Task: estimate the ML-r2SCAN meta-GGA result for In6UO12 in R3 (at 300 K).
Answer: isotopically pure lattice thermal conductivity 4.0 W/(m K)

Q: What does ML-r2SCAN+rVV10 give for a-Sn32.2Al9.6O16.9N41.3 (remark: a learned potential made the glass)?
A: The formation energy is -0.82 eV/atom.